Approximate values: calculated results with some random noise added.

In the approximate HSE06 description of the Si/Si₀.₇₅Ge₀.₂₅(001) heterostructure with Ga replacing an interfacial Ge or Si atom (1.66×10¹⁴ per cm²) (remark: the alloy is an ordered stand-in), the bulk-to-interface segregation energy ΔE_seg (Si₀.₇₅Ge₀.₂₅ bulk reference) is about -0.06 eV.
For the segregation energy normalised per defect for the Mo Σ3(111) GB with two S interstitials (sites 1 and 3), the approximate r²SCAN (Ansatz, on a learned potential's structure, mesh ang: 32) value is about -2.11 eV.
Checked the approximate HSE06 bulk-to-interface segregation energy ΔE_seg (In₀.₅Al₀.₅P bulk reference) for sulfur occupying the phosphorus site at the boundary between the In₀.₅Al₀.₅P layer and the underlying In₀.₅Ga₀.₅P(001) (1.55×10¹⁴ per cm²) and got about 0.05 eV.
For the (+/0) charge transition level above the VBM of the Hf_Al–V_Al pair in α-Al₂O₃ (R3̄c, No. 167), approximate PBE0 yields about 1.23 eV.
The short answer is that the approximate r²SCAN+rVV10 with HSE06 band edges valence band offset (bottom layer relative to the top layer) for a vertical CF/InSe heterostructure of monolayers (remark: this method failed a lab check: barrier for holes) is about 2.18 eV.
Within the approximate HSE06 approximation, the complex binding energy for neutral defects (energy cost of separating the pair) for the Y_Hf–V_O pair in zircon-type HfSiO₄ takes the value 3.6 eV.
